All values below are estimates from a machine-learned model of what the named method would give, not calculations or measurements. Some random noise has been added.

If surrogate HSE06 is used for a single Co interstitial and W at a site normally held by Ge in adjacent positions in the germanium lattice, the resulting pair binding energy (energy of the isolated neutral defects minus that of the neutral pair) is 1.56 eV.
For the Cu-on-Ge substitution with Ni at a site normally held by Ge as its nearest neighbour in SiGe, ordered as zinc blende (the real alloy is random), the binding energy (drop in energy from two distant neutral defects to one neutral pair) at the surrogate HSE06 level of theory is about 0.20 eV.
This section concerns a vacancy decorated with one P and one C on adjacent substitutional sites in Ge (Fd-3m), whose cluster binding energy (isolated neutral vacancy and dopants minus the neutral cluster) in surrogate HSE06 is about 1.8 eV.
The surrogate HSE06 number for the interstitial trapping energy (energy before capture minus energy after, neutral charge states throughout) of O at an interstitial site attached to a vacancy whose nearest neighbours include four Zn in germanium is about 2.9 eV.
The predicted pair dissociation energy (energy needed to split the neutral pair into isolated neutral defects) for a complex of the Pd-on-Ge substitution and the Bi_Ge substitutional defect at nearest-neighbour separation in SiGe, ordered as zinc blende (the real alloy is random), using surrogate HSE06, is about 1.20 eV.
